# Approximate values from a learned model for materials that may not exist

ML-r2SCAN with HSE06 band edges run on Ba3Te2O9 (P6_3/mmc), point defect As_Te (remark: further charges may be stable) finished: (−/0) charge transition level above the VBM = 1.49 eV
ML-HSE run on amorphous (SiO2)0.743(MgO)0.209(Sc2O3)0.047 (remark: a learned potential made the glass) finished: estimated bandgap energy with band tails included = 5.63 eV
ML-r²SCAN run on Ga2Ba3O5F2(1 0 3) slab (I4/mmm) finished: ionisation energy = 3.95 eV
ML-RPBE run on Sb2ZrSi(1 1 0) slab (Pnma) finished: Ead of O using RPBE = -1.26 eV
ML-r²SCAN run on amorphous SiO2/HfO2 with an oxide layer of 75% Na and 25% Tl (remark: a learned potential made the glass; this method failed a lab check; the HfO2 is largely crystalline) finished: threshold voltage shift = -1.525 V
ML-r2SCAN+rVV10 run on amorphous TeO2–Nb2O5 (89.5 mol% TeO2, 10.5 mol% Nb2O5) (remark: a learned potential made the glass) finished: Young's modulus = 51.1 GPa
ML-r2SCAN+rVV10 with HSE06 band edges run on monoclinic MnPS3(001) on top of orthorhombic CoAsS(120) finished: valence-band edge of the film above that of the substrate = -0.99 eV
ML-HSE run on silver pyrosilicate (Ag6Si2O7) (P2_1/c), point defect P_Si (remark: further charges may be stable) finished: (−/0) charge transition level above the VBM = 1.93 eV
ML-r2SCAN+rVV10 run on Pbam Bi2Al4O9(010) on F-43m AlAs(110) (remark: this method failed a lab check) finished: interfacial work of separation = 0.71 J/m^2
ML-r²SCAN run on Pd8Ge2As (C2/m) finished: modulus of rigidity (G) = 33.8 GPa
ML-r²SCAN run on Sb5Se8 (F-43m) finished: formation energy = -0.18 eV atom⁻¹
ML-HSE run on Ca2NbLuO6 (P-1) finished: high-frequency dielectric constant = 4.03
ML-r2SCAN and HSE06 run on Ga5Y3SiO14 (P3) finished: high-frequency dielectric constant = 3.42
ML-HSE run on Ag2MgO2(1 1 0) slab (I4_1/amd), from the bulk band edges finished: ionisation energy = 5.64 eV
ML-HSE06+D3 run on Cu2CaSiS4 (I-42m) finished: formation energy = -0.99 eV atom⁻¹
ML-r²SCAN run on NbGaSi (R-3c), neutral Si vacancy, Si-rich finished: E_form = 1.75 eV